Task: estimate the ML-r2SCAN result for tetragonal GaPd4RuP [No. 123].
Answer: vl 5.33 km/s

Q: What does ML-r2SCAN give for Al4Ga2GePd5 [R3]?
A: The vl is 5.42 km/s.

Q: What does ML-r2SCAN give for cubic Rh3Pd6Zn2 [No. 229]?
A: The vl is 4.95 km/s.

Task: estimate the ML-r2SCAN result for monoclinic Fe5ZnCr6 [No. 10].
Answer: vl 5.70 km/s

Task: estimate the ML-r2SCAN+rVV10 result for triclinic Ge8H8HoNO9 [No. 2].
Answer: vl 3.33 km/s

Task: estimate the ML-r2SCAN result for monoclinic Zr2TaN4 [No. 12].
Answer: vl 7.27 km/s

Task: estimate the ML-r2SCAN result for BaCaIn4Fe3Rh9 [R3].
Answer: vl 4.52 km/s

Task: estimate the ML-r2SCAN result for tetragonal Sr2Pb3 [No. 127].
Answer: vl 2.68 km/s

Task: estimate the ML-r2SCAN result for hexagonal Mg4CoPdSi2 [No. 187].
Answer: vl 6.63 km/s

Task: estimate the ML-r2SCAN+rVV10 result for tetragonal Ag2YTe [No. 123].
Answer: vl 3.74 km/s

Task: estimate the ML-r2SCAN+U result for triclinic MgLaVSnO6 [No. 1].
Answer: vl 6.75 km/s

Q: What does ML-r2SCAN+rVV10 give for La8Nd4Zn9Bi24 [I-42m]?
A: The vl is 3.27 km/s.

Task: estimate the ML-r2SCAN result for tetragonal Sr4CaZn [No. 123].
Answer: vl 3.15 km/s

Task: estimate the ML-r2SCAN+rVV10 result for monoclinic Sn4BiTeS2 [No. 10].
Answer: vl 3.50 km/s

Q: What does ML-r2SCAN+U give for orthorhombic Ca3Ge2O7 [No. 36]?
A: The vl is 7.79 km/s.

Q: What does ML-r2SCAN give for ZnGa5Sn23Ge2 [Pm-3n]?
A: The vl is 3.52 km/s.

Task: estimate the ML-r2SCAN+rVV10 result for triclinic InBiBr2Cl4 [No. 1].
Answer: vl 2.40 km/s

Task: estimate the ML-r2SCAN result for tetragonal BaIr2TaAs [No. 129].
Answer: vl 3.70 km/s

Task: estimate the ML-r2SCAN result for monoclinic CrMnRhSi [No. 11].
Answer: vl 5.85 km/s

Q: What does ML-r2SCAN give for tetragonal DyPt3C [No. 99]?
A: The vl is 4.18 km/s.

Task: estimate the ML-r2SCAN result for orthorhombic SrNiSi3 [No. 63].
Answer: vl 6.38 km/s

Q: What does ML-r2SCAN give for monoclinic Ag2Bi2B2Pd3Pt5 [No. 5]?
A: The vl is 3.66 km/s.

Q: What does ML-r2SCAN give for Ni10MgP3 [P-3m1]?
A: The vl is 6.13 km/s.

Q: What does ML-r2SCAN give for tetragonal ordered In2CTe0.5S0.5 [No. 82]?
A: The vl is 4.55 km/s.

Q: What does ML-r2SCAN give for orthorhombic YMg14Al [No. 38]?
A: The vl is 5.67 km/s.

Task: estimate the ML-r2SCAN result for Y2Ru3Ge [R-3m].
Answer: vl 5.00 km/s

Task: estimate the ML-r2SCAN result for tetragonal EuHf5AlInGe3 [No. 99].
Answer: vl 4.13 km/s

Task: estimate the ML-r2SCAN+rVV10 result for CsAuGeSe3 [C2/m].
Answer: vl 2.15 km/s

Task: estimate the ML-r2SCAN result for monoclinic Na3ZnF6 [No. 14].
Answer: vl 4.97 km/s

Task: estimate the ML-r2SCAN result for hexagonal Mn3Cu3AsP2 [No. 189].
Answer: vl 5.13 km/s

Q: What does ML-r2SCAN give for tetragonal ordered NbMnGe0.5Si0.5 [No. 99]?
A: The vl is 6.03 km/s.

Task: estimate the ML-r2SCAN result for orthorhombic SiMgPd2In4 [No. 38].
Answer: vl 3.98 km/s